Estimated by a model fitted to DFT

Within surrogate r2SCAN+rVV10, P63/mmc Ti(0001) on I-42m Cu2CdGeSe4(103) (remark: this method failed a lab check: work of separation) is found to have a work of separation of 3.13 J/m². TiSi₂(001) (Fddd) grown on monoclinic MoO₂(10-1) was studied in surrogate r2SCAN+rVV10, where its work of separation equals 2.32 J/m². WN(10-12) grown on Ti₅Si₄(100) was studied in surrogate r2SCAN+rVV10, where its work of separation equals 4.49 J/m². P4/nmm LaOBr(001) on Fd-3m Si(110) was studied in surrogate r2SCAN+rVV10, where its work of separation equals 0.24 J/m². PbCl₂(001) grown on Mg₄Nb₂O₉(0001) was studied in surrogate r2SCAN+rVV10, where its work of separation equals 0.71 J/m². Within surrogate r2SCAN+rVV10, tetragonal GeO₂(100) grown on Cu₂HgSiTe₄(110) is found to have a work of separation of 0.43 J/m². NdB₆(111) grown on MoB₂(10-14) was studied in surrogate r2SCAN+rVV10, where its work of separation equals 2.3 J/m². Fm-3m YH2(111) on Pa-3 PdSb2(110) was studied in surrogate r2SCAN+rVV10, where its work of separation equals 1.64 J/m². Pt(110) grown on AlInAs₂(112) [zincblende (110)] was studied in surrogate r2SCAN+rVV10 (remark: this method failed a lab check: work of separation), where its work of separation equals 3.14 J/m². F-43m CdS(111)B on F-43m InAs(111)A was studied in surrogate r2SCAN+rVV10, where its work of separation equals 1.65 J/m². P63/mmc Zr(10-11) on Fm-3m TaN(100) was studied in surrogate r2SCAN+rVV10, where its work of separation equals 3.77 J/m². Within surrogate r2SCAN+rVV10, MnGa(001) grown on HfC(100) is found to have a work of separation of 2.75 J/m². Within surrogate r2SCAN+rVV10, I4/m Nb5Se4(110) on Fm-3m Li2S(111) (remark: this method failed a lab check: work of separation) is found to have a work of separation of 0.4 J/m². Within surrogate r2SCAN+rVV10, IrSi(101) grown on Pd₇Se₄(110) is found to have a work of separation of 2.56 J/m². Within surrogate r2SCAN+rVV10, Ni₃C(11-23) grown on V₃Ge(100) is found to have a work of separation of 4.33 J/m². WN(0001) grown on cubic ZrO₂(110) was studied in surrogate r2SCAN+rVV10 (remark: this method failed a lab check: work of separation), where its work of separation equals 2.42 J/m².